Surrogate-model predictions.

When the (112) facet of Yb₃TiMoRh₂N₃ in I4mm is calculated with ML-DFT-PBEsol, the specific surface energy is 1.68 J/m^2.